{"formula": "tetragonal Zn4Er8La", "sg": "I4/mmm", "xc": "ML-r²SCAN", "longitudinal wave velocity [km s⁻¹]": 3.32}